Predictions of a model fitted to DFT for real and hypothetical materials (not calculations).

Q: What does ML-GW (G₀W₀@r2SCAN) give for triclinic Mg4ZnCdAs4 (P-1)?
A: The predicted band gap is 1.5 eV.

Q: What does ML-HSE06 give for rhombohedral Hf16U4C15N5 (R-3m)?
A: The predicted band gap is 0.0 eV.

Q: What does ML-HSE06 + SOC give for the gallium arsenide/In0.3125Al0.6875As0.875P0.125 heterojunction on InP(001) (remark: this method failed a lab check)?
A: The electron barrier from the first layer into the second is 0.6 eV.

Task: estimate the ML-r2SCAN+rVV10 result for cubic indium phosphide (110)/tetragonal copper gallium diselenide (110), coincidence cell 2 (remark: this method failed a lab check).
Answer: work of separation 1.2 J/m²

Task: estimate the ML-r2SCAN+rVV10 with HSE06 band edges result for Rh(001) on B2O3(01−11) (trigonal boria structure).
Answer: electron barrier 3.6 eV

Q: What does ML-r2SCAN+rVV10 give for non-crystalline Si0.914N0.086:H (30 at.% H, 2.355 g/cc) (remark: a learned potential made the glass)?
A: The Young's modulus is 105 GPa.

Q: What does ML-r2SCAN+rVV10 give for monoclinic KLiScBr5 (C2/c)?
A: The mean electron mass is 2.7 m_e.

Task: estimate the ML-r2SCAN+rVV10 result for orthorhombic SrHfSnS5 (P2_12_12_1) (temperature: 300).
Answer: mean lattice thermal conductivity with one isotope of each element at 300 K by the Boltzmann equation in r2SCAN 1.1 W/(m K)